Estimated by a model fitted to DFT

LaOBr (001) (matlockite type) covered by RuAl (110) was studied in ML-predicted r2SCAN+rVV10 (remark: this method failed a lab check: a work of adhesion's change between two substrates), where its work of separation equals 0.5 J m-2.

Within ML-predicted r2SCAN+rVV10, P-31c Ti6O(10-10) on Pnma Sr2Si(100) (remark: this method failed a lab check: work of separation) is found to have a work of separation of 1.8 J m-2.

Within ML-predicted r2SCAN+rVV10, a Cu3Au-type PaIr3 (100)/cubic ZnS (110) junction (remark: this method failed a lab check: work of separation) is found to have a work of separation of 2.1 J m-2.

Within ML-predicted r2SCAN+rVV10, an orthorhombic Cu2SnTe3 (010)/rhombohedral Sb (0001) junction is found to have a work of separation of 0.3 J m-2.

Within ML-predicted r2SCAN+rVV10, a tetragonal W5Si3 (100)/cubic CaSe (100) junction (remark: this method failed a lab check: work of separation) is found to have a work of separation of 1.2 J m-2.

Within ML-predicted r2SCAN+rVV10, Pm-3m TmTl(110) on C2/c LiTa3O8(110) (remark: this method failed a lab check: work of separation) is found to have a work of separation of 1.9 J m-2.

a monoclinic Nb2Se3 (10-1)/hcp Os (10-10) junction was studied in ML-predicted r2SCAN+rVV10, where its work of separation equals 1.7 J m-2.

Within ML-predicted r2SCAN+rVV10, a hcp Os (0001)/hexagonal SrCuAs (0001) junction (remark: this method failed a lab check: work of separation) is found to have a work of separation of 1.4 J m-2.

Within ML-predicted r2SCAN+rVV10, a rock-salt KI (100)/ferroelectric orthorhombic ZrO2 (100) junction is found to have a work of separation of 0.5 J m-2.

Within ML-predicted r2SCAN+rVV10, a CsCl-type SmRh (100)/rutile RuO2 (101) junction is found to have a work of separation of 4.5 J m-2.

YPO4 (100) (zircon type) covered by TiAl (101) was studied in ML-predicted r2SCAN+rVV10 (remark: this method failed a lab check: a work of adhesion's change between two substrates), where its work of separation equals 1 J m-2.

Within ML-predicted r2SCAN+rVV10, a wurtz-kesterite Ag2ZnSiS4 (010)/rhombohedral MgAl2Se4 (0001) junction is found to have a work of separation of 0.3 J m-2.

Within ML-predicted r2SCAN+rVV10, Fm-3m Cu(100) on P21/c Pd7Se2(001) is found to have a work of separation of 2.8 J m-2.

Within ML-predicted r2SCAN+rVV10, I4/mcm Ir3Si(001) on I-43d Sc4C3(100) (remark: this method failed a lab check: work of separation) is found to have a work of separation of 3.9 J m-2.

Within ML-predicted r2SCAN+rVV10, Fm-3m MgS(100) on R-3m BaGeF6(01-12) is found to have a work of separation of 0.5 J m-2.

Within ML-predicted r2SCAN+rVV10, Fd-3m Bi2Ir2O7(111) on Fd-3m LiZn(111) is found to have a work of separation of 2.4 J m-2.

Within ML-predicted r2SCAN+rVV10, a tetragonal NbP (101)/fcc Pt (111) junction is found to have a work of separation of 4.2 J m-2.

I-42d CuInS2(110) on Pnma Bi2S3(100) was studied in ML-predicted r2SCAN+rVV10, where its work of separation equals 0.4 J m-2.

Within ML-predicted r2SCAN+rVV10, a tetragonal Zr3Si (110)/tetragonal CoPt (100) junction is found to have a work of separation of 5.2 J m-2.

Within ML-predicted r2SCAN+rVV10, a tetragonal ZrS (001)/cubic PrN (100) junction (remark: this method failed a lab check: work of separation) is found to have a work of separation of 1.5 J m-2.

Within ML-predicted r2SCAN+rVV10, C2/m Nb6C5(11-1) on Pm-3m PrCd(111) is found to have a work of separation of 2.9 J m-2.

an orthorhombic CsCuO (010)/orthorhombic Si2N2O (010) junction was studied in ML-predicted r2SCAN+rVV10, where its work of separation equals 0.8 J m-2.

Within ML-predicted r2SCAN+rVV10, an orthorhombic Cu3Sn (021)/tetragonal PdHg (110) junction is found to have a work of separation of 2 J m-2.

Within ML-predicted r2SCAN+rVV10, a cubic VH2 (111)/fcc Cu (100) junction is found to have a work of separation of 2.6 J m-2.

Within ML-predicted r2SCAN+rVV10, an orthorhombic Hf3AlN (001)/Heusler Co2FeGa (100) junction is found to have a work of separation of 4.4 J m-2.

I-42d CuGaS2(110) on Immm Rb2PtS2(001) was studied in ML-predicted r2SCAN+rVV10, where its work of separation equals 0.4 J m-2.

Within ML-predicted r2SCAN+rVV10, a cubic ZrN (100)/rock-salt LaBi (100) junction is found to have a work of separation of 1.3 J m-2.

Within ML-predicted r2SCAN+rVV10, a hexagonal BaAg5 (10-10)/rhombohedral RbTmS2 (10-14) junction (remark: this method failed a lab check: work of separation) is found to have a work of separation of 1 J m-2.

Within ML-predicted r2SCAN+rVV10, Fd-3m LaRu2(100) on P63/mmc Cd(0001) is found to have a work of separation of 2.1 J m-2.

TiAl(101) on LiYF4(101) (scheelite structure) was studied in ML-predicted r2SCAN+rVV10 (remark: this method failed a lab check: a work of adhesion's change between two substrates), where its work of separation equals 0.7 J m-2.

a rhombohedral RbNdO2 (0001)/hexagonal ZnS (10-10) [4H polytype] junction was studied in ML-predicted r2SCAN+rVV10, where its work of separation equals 0.5 J m-2.

Within ML-predicted r2SCAN+rVV10, a hexagonal TiB2 (0001)/MAX-phase Ti2GaN (10-11) junction is found to have a work of separation of 4.6 J m-2.